Estimates from a network trained on simulations for materials that may not exist (not calculations).

ML-r2SCAN+U run on Ca2TiMoO6 (P21/c) finished: estimated band gap Eg = 1.02 eV
ML-r²SCAN run on SrCaCuScO3S (P4/nmm, no. 129), neutral vacancy on the O sublattice (VO), O-rich finished: E_f = 6.24 eV
ML-HSE06 with spin-orbit coupling where it matters, averaged at 300 K, over all directions run on TlMg2NaS4 (Pmn21, no. 31), carriers: holes finished: direction-averaged hole mass from HSE06 = 1.72 m₀
ML-r2SCAN+rVV10 with HSE06 band edges run on ZrS2 monolayer on a Sb(01-12) electrode (remark: this method failed a lab check) finished: n-type SBH = 0.27 eV
ML-r²SCAN run on La2CoSn10Ru2Pt (Imm2, no. 44) finished: K0 = 90 GPa
ML-r²SCAN run on (102)-oriented PbNd2O4 surface (I-42d, no. 122) (remark: 4f levels left out) finished: IP = 4.61 eV
ML-HSE run on LiH10C10P2La2I (C2) finished: electronic part of the relative permittivity (εel) = 4.18
ML-r²SCAN run on (01-114)-oriented BaLa2MgO5 surface (R-3c, no. 167), from the bulk band edges finished: IP = 4.59 eV
ML-r2SCAN+rVV10 run on Pd(111)/Nb2O5(100) (remark: this method failed a lab check) finished: work of interfacial separation per unit area = 1.06 J m⁻²
ML-r²SCAN run on Sc (P6/mmm, no. 191), dilute Ge solute finished: heat of solution with respect to the pure elemental solute = -1.65 eV
ML-r2SCAN+rVV10 run on melt-quenched amorphous Ta-Mg-Hf-O (cation ratio Ta:Mg:Hf = 84:11:5) (remark: a learned potential made the glass) finished: mass density ρm = 7.44 g/cc
ML-r²SCAN run on alpha-Al, dilute Co solute finished: heat of solution with respect to the pure elemental solute = -0.71 eV
ML-r2SCAN with HSE06's shift run on melt-quenched amorphous Si26.2Zr6.7B4.5O42.6N20 (remark: a learned potential made the glass; this method failed a lab check) finished: estimated E_Tauc = 4.12 eV
ML-HSE06 with spin–orbit coupling run on In0.75Ga0.25As0.875P0.125/In0.4375Al0.5625As0.5Sb0.5 heterojunction, coherently strained to (001)-oriented InP (remark: this method failed a lab check) finished: CBM of In0.4375Al0.5625As0.5Sb0.5 relative to In0.75Ga0.25As0.875P0.125 = 0.93 eV
ML-DD-r2SCANH with spin-orbit coupling run on KNaP6 (P1) finished: estimated band gap Eg = 2.60 eV
ML-r2SCAN with HSE06 band edges run on Ag3Cu3P2S8 (P1, no. 1), Ag-site Pt (PtAg), in the growth regime where the defect forms most readily (remark: further charges may be stable) finished: ΔHf (EF = E_VBM + Eg/2) = 1.78 eV
ML-HSE06 with spin–orbit coupling run on In0.5Al0.4375Ga0.0625As/In0.6875Al0.125Ga0.1875As0.5P0.5 heterojunction, coherently strained to (001)-oriented In0.75Al0.25As (remark: this method failed a lab check) finished: CBM of In0.6875Al0.125Ga0.1875As0.5P0.5 relative to In0.5Al0.4375Ga0.0625As = -0.14 eV
ML-r2SCAN+rVV10 run on melt-quenched amorphous Se-Ge-As (30 at.% Ge and 24 at.% As, balance Se) (remark: a learned potential made the glass) finished: mass density ρm = 4.53 g/cc
ML-r²SCAN run on NiSn/HfO2 interface (remark: a learned potential made the glass) finished: work per unit area to separate the interface without relaxation = 0.39 J m⁻²
ML-r2SCAN with HSE06 band edges run on Mg3(AsO4)2 (R-3m, no. 166), interstitial O (O_i) (remark: further charges may be stable) finished: acceptor ionization energy (0/-1) = 3.58 eV
ML-r2SCAN+rVV10 run on InSe monolayer on a PdTe2 electrode finished: energy per unit area to separate the interface into unrelaxed slabs = 0.28 J m⁻²
ML-r²SCAN run on (100)-oriented Fe3LiGe3 surface (Pnma, no. 62) finished: work function = 4.20 eV
ML-HSE run on (211)-oriented Hf24Si7CO64 surface (P-42m, no. 111), from the bulk band edges finished: IP = 8.19 eV
an ML model of a dielectric-dependent hybrid with spin–orbit coupling run on YSc0.5Al0.5O3/KTaO3 heterojunction, coherently strained to (001)-oriented PbHfO3 (remark: this method failed a lab check) finished: CBM of KTaO3 relative to YAl0.5Sc0.5O3 = -2.50 eV